# ML estimates for materials that may not exist (not simulated directly)

HgCd3Se4 (P-43m, #215)
functional: ML-GW (G0W0 from HSE06)
estimated band gap: 1.39 eV